# Estimates from a network trained on simulations for real and hypothetical materials

ML-r²SCAN+rVV10 gives glassy bismuth lanthanum boron oxide (Bi0.42La0.3B0.28O1.5) (remark: a learned potential made the glass) a tensile modulus of 51.1 GPa.
ML-r²SCAN+rVV10 gives glassy Ge–As–Te (15 at.% Ge, 32 at.% As and 53 at.% Te) (remark: a learned potential made the glass) a tensile modulus of 20.7 GPa.
ML-r²SCAN+rVV10 predicts that glassy Si0.227B0.386N0.386:H (56 at.% H, 2.481 g/cc) (remark: a learned potential made the glass) has a tensile modulus of 233 GPa.
ML-r²SCAN+rVV10 predicts that glassy SiN (atomic ratio Si:N = 64:36, 2.645 g/cc) (remark: a learned potential made the glass) has a tensile modulus of 173 GPa.
ML-r²SCAN+rVV10 gives amorphous S84Zn16 oxide (remark: a learned potential made the glass) a tensile modulus of 42.0 GPa.
ML-r²SCAN+rVV10 predicts that glassy indium magnesium oxide (Mg/(In+Mg) = 0.17) (remark: a learned potential made the glass) has a tensile modulus of 112 GPa.
ML-r²SCAN+rVV10 predicts that glassy tellurium indium gallium oxide (In/(Te+In+Ga) = 0.35, Ga/(Te+In+Ga) = 0.22) (remark: a learned potential made the glass) has a tensile modulus of 67 GPa.
ML-r²SCAN gives melt-quenched amorphous Mo–B (64 at.% Mo and 36 at.% B) (remark: a learned potential made the glass; the modulus is about 15% above a fully relaxed glass's) a tensile modulus of 259 GPa.
ML-r²SCAN+rVV10 predicts that glassy Ge–As–Te–Se (13 at.% Ge, 3 at.% As, 77 at.% Te and 7 at.% Se) (remark: a learned potential made the glass) has a tensile modulus of 18.7 GPa.
ML-r²SCAN+rVV10 gives amorphous Fe50Si27P23 oxide (remark: a learned potential made the glass) a tensile modulus of 63 GPa.
ML-r²SCAN+rVV10 predicts that amorphous Co50Si50 oxide (remark: a learned potential made the glass) has a tensile modulus of 66 GPa.
ML-r²SCAN+rVV10 gives amorphous Ti57N43 oxide (remark: a learned potential made the glass) a tensile modulus of 71 GPa.
ML-r²SCAN+rVV10 predicts that glassy Ca–Hf–W–Si (13 at.% Ca, 10 at.% Hf, 9 at.% W and 68 at.% Si, 2.429 g/cc) (remark: a learned potential made the glass) has a tensile modulus of 110 GPa.
ML-r²SCAN+rVV10 gives amorphous Si66K30Li4 oxide (remark: a learned potential made the glass) a tensile modulus of 40.6 GPa.
ML-r²SCAN+rVV10 predicts that amorphous Zr58Bi36Si6 oxide (remark: a learned potential made the glass) has a tensile modulus of 88 GPa.
ML-r²SCAN+rVV10 gives glassy zinc indium aluminum oxide (In/(Zn+In+Al) = 0.26, Al/(Zn+In+Al) = 0.2) (remark: a learned potential made the glass) a tensile modulus of 102 GPa.
ML-r²SCAN+rVV10 predicts that amorphous Si57La30Mg13 oxynitride with 14% N (remark: a learned potential made the glass) has a tensile modulus of 90 GPa.
ML-r²SCAN+rVV10 gives glassy hafnium titanium aluminum silicon oxide (Ti/(Hf+Ti+Al+Si) = 0.15, Al/(Hf+Ti+Al+Si) = 0.09, Si/(Hf+Ti+Al+Si) = 0.06) (remark: a learned potential made the glass) a tensile modulus of 141 GPa.
ML-r²SCAN+rVV10 predicts that amorphous In43Sn32Zn15Mg10 oxide (remark: a learned potential made the glass) has a tensile modulus of 115 GPa.
ML-r²SCAN+rVV10 gives glassy lanthanum bismuth boron oxide (La0.47Bi0.38B0.15O1.5) (remark: a learned potential made the glass) a tensile modulus of 54 GPa.
ML-r²SCAN+rVV10 gives glassy Ag–Se–S (12 at.% Ag, 55 at.% Se and 33 at.% S) (remark: a learned potential made the glass) a tensile modulus of 17.8 GPa.
ML-r²SCAN+rVV10 gives glassy Ta–As–P–Se (43 at.% Ta, 29 at.% As, 19 at.% P and 9 at.% Se) (remark: a learned potential made the glass) a tensile modulus of 108 GPa.
ML-r²SCAN+rVV10 gives glassy Ge–Se–S (24 at.% Ge, 47 at.% Se and 29 at.% S) (remark: a learned potential made the glass) a tensile modulus of 12.5 GPa.
ML-r²SCAN+rVV10 predicts that glassy aluminum tin zirconium oxide (Sn/(Al+Sn+Zr) = 0.15, Zr/(Al+Sn+Zr) = 0.06) (remark: a learned potential made the glass) has a tensile modulus of 159 GPa.
ML-r²SCAN+rVV10 gives glassy indium aluminum phosphorus oxide (Al/(In+Al+P) = 0.14, P/(In+Al+P) = 0.13) (remark: a learned potential made the glass) a tensile modulus of 100 GPa.
ML-r²SCAN predicts that melt-quenched amorphous Zr–Al (84 at.% Zr and 16 at.% Al) (remark: a learned potential made the glass; the modulus is about 15% above a fully relaxed glass's) has a tensile modulus of 78 GPa.
ML-r²SCAN+rVV10 gives glassy As–Sb–Te–Se (6 at.% As, 31 at.% Sb, 25 at.% Te and 38 at.% Se) (remark: a learned potential made the glass) a tensile modulus of 19.5 GPa.
ML-r²SCAN+rVV10 gives glassy SiAlON (22.4 at.% Si, 17.6 at.% Al, 37.8 at.% O and 22.2 at.% N) (remark: a learned potential made the glass) a tensile modulus of 160 GPa.
ML-r²SCAN+rVV10 predicts that glassy Cr–H (51 at.% Cr and 49 at.% H, 1.779 g/cc) (remark: a learned potential made the glass) has a tensile modulus of 105 GPa.
ML-r²SCAN+rVV10 predicts that glassy strontium phosphorus oxide (P/(Sr+P) = 0.08) (remark: a learned potential made the glass) has a tensile modulus of 53 GPa.
ML-r²SCAN+rVV10 gives glassy tantalum zinc silicon oxide (Zn/(Ta+Zn+Si) = 0.06, Si/(Ta+Zn+Si) = 0.05) (remark: a learned potential made the glass) a tensile modulus of 91 GPa.
ML-r²SCAN+rVV10 gives amorphous Ti69Ta17Bi14 oxide (remark: a learned potential made the glass) a tensile modulus of 105 GPa.